Estimates from a network trained on simulations (not first-principles results):

ML-r2SCAN+rVV10 run on Mg (0001)/single-layer GeS contact finished: energy per unit area to separate the interface into unrelaxed slabs = 0.69 J/m²
ML-r2SCAN+rVV10 run on monolayer BiOCl on Ca2N finished: energy per unit area to separate the interface into unrelaxed slabs = 2.09 J/m²
ML-r2SCAN+rVV10 run on Pd (100)/single-layer arsenene contact finished: energy per unit area to separate the interface into unrelaxed slabs = 2.19 J/m²
ML-r2SCAN+rVV10 run on TiTe₂/single-layer PbI₂ contact finished: energy per unit area to separate the interface into unrelaxed slabs = 0.20 J/m²
ML-r2SCAN+rVV10 run on HfSiS/single-layer MoS₂ contact finished: energy per unit area to separate the interface into unrelaxed slabs = 0.30 J/m²
ML-r2SCAN+rVV10 run on Re (0001)/single-layer GeS contact finished: energy per unit area to separate the interface into unrelaxed slabs = 2.74 J/m²
ML-r2SCAN+rVV10 run on Mg (0001)/single-layer SnSe₂ contact finished: energy per unit area to separate the interface into unrelaxed slabs = 6.53 J/m²
ML-r2SCAN+rVV10 run on Co (0001)/single-layer PbI₂ contact finished: energy per unit area to separate the interface into unrelaxed slabs = 0.59 J/m²
ML-r2SCAN+rVV10 run on ZrTe₂/single-layer PtTe₂ contact finished: energy per unit area to separate the interface into unrelaxed slabs = 0.26 J/m²
ML-r2SCAN+rVV10 run on monolayer SnS2 on Bi(0001) finished: energy per unit area to separate the interface into unrelaxed slabs = 0.32 J/m²
ML-r2SCAN+rVV10 run on Pt (111)/single-layer SnS₂ contact finished: energy per unit area to separate the interface into unrelaxed slabs = 1.68 J/m²
ML-r2SCAN+rVV10 run on MoSi₂ (110)/single-layer SnO contact finished: energy per unit area to separate the interface into unrelaxed slabs = 1.30 J/m²
ML-r2SCAN+rVV10 run on ZrC (100)/single-layer h-BN contact finished: energy per unit area to separate the interface into unrelaxed slabs = 0.36 J/m²
ML-r2SCAN+rVV10 run on monolayer MoS2 on Cu3Au(111) finished: energy per unit area to separate the interface into unrelaxed slabs = 0.84 J/m²
ML-r2SCAN+rVV10 run on Sb (011̄2)/single-layer HfS₂ contact finished: energy per unit area to separate the interface into unrelaxed slabs = 0.34 J/m²
ML-r2SCAN+rVV10 run on monolayer ZrSe2 on Ir(110) finished: energy per unit area to separate the interface into unrelaxed slabs = 1.85 J/m²
ML-r2SCAN+rVV10 run on VN (100)/single-layer PtSe₂ contact finished: energy per unit area to separate the interface into unrelaxed slabs = 0.81 J/m²
ML-r2SCAN+rVV10 run on 1T-TaSe₂/single-layer BiOBr contact finished: energy per unit area to separate the interface into unrelaxed slabs = 0.23 J/m²
ML-r2SCAN+rVV10 run on AuIn₂ (111)/single-layer phosphorene contact finished: energy per unit area to separate the interface into unrelaxed slabs = 0.59 J/m²
ML-r2SCAN+rVV10 run on As (011̄2)/single-layer HfS₂ contact finished: energy per unit area to separate the interface into unrelaxed slabs = 0.34 J/m²
ML-r2SCAN+rVV10 run on Ru (0001)/single-layer PdSe₂ contact finished: energy per unit area to separate the interface into unrelaxed slabs = 3.44 J/m²
ML-r2SCAN+rVV10 run on As (011̄2)/single-layer MoS₂ contact finished: energy per unit area to separate the interface into unrelaxed slabs = 0.38 J/m²
ML-r2SCAN+rVV10 run on IrTe₂/single-layer MoS₂ contact finished: energy per unit area to separate the interface into unrelaxed slabs = 0.30 J/m²
ML-r2SCAN+rVV10 run on Pd (111)/single-layer arsenene contact finished: energy per unit area to separate the interface into unrelaxed slabs = 2.00 J/m²